Task: estimate the ML-DFT (r2SCAN) result for the orthorhombic TiV2Mo2 (011) surface (Cmcm, No. 63).
Answer: surface energy per unit area 2.68 J m-2